Surrogate-model predictions

Fe_Hf-Lu_Hf in ferroelectric orthorhombic hafnium dioxide was studied in ML-predicted HSE06 hybrid DFT (remark: shallow levels aren't counted), where its E(3-/2-) - E_VBM equals 3.59 eV.